Estimated by a model fitted to DFT

When Cmcm Zr3AlN(021) on Pm-3m Ti3InN(100) is calculated with surrogate r²SCAN+rVV10, the ideal work of separation is 3.6 J m-2.

When Fm-3m Cu(110) on C2/c Ta6S(001) is calculated with surrogate r²SCAN+rVV10, the ideal work of separation is 4.34 J m-2.

When tetragonal BaSrTi2O6(100) [perovskite (110)] with a cubic AlAs(110) overlayer is calculated with surrogate r²SCAN+rVV10, the ideal work of separation is 1.56 J m-2.

We ran surrogate r²SCAN+rVV10 on Fddd TiSi2(111) on P-3m1 BaMg2Sb2(10-11) (remark: this method failed a lab check: work of separation) and found that its ideal work of separation is 0.98 J m-2.

We ran surrogate r²SCAN+rVV10 on rhombohedral ZnSnF6(01-12) with a tetragonal XeF2(101) overlayer and found that its ideal work of separation is 0.28 J m-2.

When cubic LuRh2(111) with a fcc Cu(111) overlayer is calculated with surrogate r²SCAN+rVV10, the ideal work of separation is 3.6 J m-2.

We ran surrogate r²SCAN+rVV10 on Pt(111)/VSi-terminated V3Si(001) (remark: this method has passed no lab check, and failed one on pairs that react) and found that its ideal work of separation is 5.39 J m-2.

When La(111)/NiSi(111) is calculated with surrogate r²SCAN+rVV10 (remark: this method has passed no lab check, and failed one on pairs that react), the ideal work of separation is 3.02 J m-2.

We ran surrogate r²SCAN+rVV10 on rock-salt NbN(100) with a face-centered cubic Pt(110) overlayer and found that its ideal work of separation is 3.34 J m-2.

We ran surrogate r²SCAN+rVV10 on Cmcm HfGe2(021) on P6/mmm YB2(10-10) and found that its ideal work of separation is 3.37 J m-2.

We ran surrogate r²SCAN+rVV10 on P63/mmc SrIn2P2(0001) on Fm-3m Tl2PtCl6(111) and found that its ideal work of separation is 1.06 J m-2.

We ran surrogate r²SCAN+rVV10 on monoclinic V2O5(001) with a trigonal MgI2(0001) overlayer and found that its ideal work of separation is 0.2 J m-2.

We ran surrogate r²SCAN+rVV10 on hexagonal Nb3S4(10-10) with a B2 NdCd(110) overlayer and found that its ideal work of separation is 1.91 J m-2.

When Ag(111) on Co-ended CoSi(111) (FeSi structure) is calculated with surrogate r²SCAN+rVV10 (remark: this method has passed no lab check, and failed one on pairs that react), the ideal work of separation is 2.14 J m-2.

When cubic SiC2N4(110) with a rhombohedral Th3N4(0001) overlayer is calculated with surrogate r²SCAN+rVV10, the ideal work of separation is 0.62 J m-2.

When cubic Nb3Ge(100) with a CsCl-type TbMg(110) overlayer is calculated with surrogate r²SCAN+rVV10, the ideal work of separation is 2.76 J m-2.